{"compound": "In₆WO₁₂", "space_group": "R3̄", "system": "Sn-for-In substitution", "method": "ML-r2SCAN with HSE06 band edges", "remark": "further charges may be stable", "(0/1+) charge transition level above the VBM [eV]": 3.59}